Estimated by a model fitted to DFT

Formula, Symmetry, Case, Method, Result
cubic BAs, F-43m, C-on-B substitution paired with Mg on the B sublattice at nearest-neighbour distance, estimated HSE06, binding energy (positive if they attract) (Fermi level at mid-gap) 0.81 eV
4H-SiC, -, Ga on C's site next to S on Si's site, ML-HSE06, binding energy (positive if they attract) (Ga_C(-1) + S_Si(+2) → Ga_C–S_Si(+1)) 2.29 eV